Surrogate-model predictions

According to ML-predicted HSE06, a nearest-neighbor pair of interstitial N and Ba replacing a Hf atom in monoclinic HfO2 has a binding energy of the pair in charge state +1 of 1.99 eV.